ML-r²SCAN+rVV10 with HSE06 band edges gives Sn on In's site in CdInPS (R3m) (remark: further charges may be stable) a trap level E_t − E_v (0/-) of 1.81 eV.